InCTaS5 [P-1]
functional: ML-r2SCAN
electronic band gap at the r2SCAN level without SOC: 0.82 eV

Sb5Se5Te2 [#12]
functional: ML-r²SCAN+rVV10
lowest plasmon energy: 15.5 eV